Surrogate-model predictions

α-Al2O3 (R-3c), nearest-neighbour pair of one Mg atom in place of a host Al atom and a single Na interstitial by ML-estimated HSE06 (remark: shallow levels aren't counted) => 0/-2 ionization level above the VBM 8.02 eV
α-quartz SiO2, Al on the Si site paired with Fe substituting for Si by ML-predicted HSE06 (remark: shallow levels aren't counted) => -1/-2 level relative to the VBM 3.65 eV
polar orthorhombic HfO2, substitutional Ta on the Hf sublattice beside K replacing a Hf atom by surrogate HSE06 (remark: shallow levels aren't counted) => transition level above valence band (-7/-8) 5.9 eV
wurtzite AlN, cobalt interstitial beside a Sr_Al substitution by ML-HSE06 (remark: shallow levels aren't counted) => transition level above valence band (+2/+1) 0.88 eV